Compound & Space group & Theory & Estimated band gap [eV] \\
\hline
NiInMoO$_{4}$ & C2/m & ML-r2SCAN+U & 1.48 \\
CuGa$_{2}$O$_{4}$ & P2$_{1}$/m & ML-r2SCAN+U & 1.96 \\